EuV4P12 (P63mc) by ML-r2SCAN, quasi-harmonic to first order => mean linear thermal expansion at 300 K by r2SCAN 8.2 10⁻⁶/K
BaMgAu$_2$ (Pnma, orthorhombic) by ML-r2SCAN => mean linear thermal expansion at 300 K 17.8 ppm/K